Crystal, Symmetry, Method, Predicted energy band gap [eV]
CsRu2S2, "I4/mmm, #139", ML-HSE06 hybrid DFT, 0.00